Machine-learning estimates, not calculations

Task: estimate the surrogate r2SCAN+rVV10 result for Fm-3m SrS(100) on P-62m CaAgP(10-10).
Answer: work of separation 0.8 J/m²